Estimated by a model fitted to DFT

monoclinic Ni3Sn4(001) covered by orthorhombic SrNbO3(010) by ML-estimated r²SCAN+rVV10 → work per unit area to separate the interface into two free surfaces 1.8 J m⁻²
I-42d CdSiAs2(110) on P-4m2 AlGaAs2(100) [zincblende (110)] by ML-estimated r²SCAN+rVV10 → work per unit area to separate the interface into two free surfaces 1.7 J m⁻²